Estimates for ideal, clean interfaces

1. Cd(0001) on KCl(110) (rock salt structure): ML-estimated r2SCAN+rVV10 (remark: this method failed a lab check: a work of adhesion's change between two substrates) work of separation 0.4 J/m²
2. P-31c Ti3O(0001)/Pm-3m CsHgF3(110) stack: ML-estimated r2SCAN+rVV10 (remark: this method failed a lab check: work of separation) work of separation 4.5 J/m²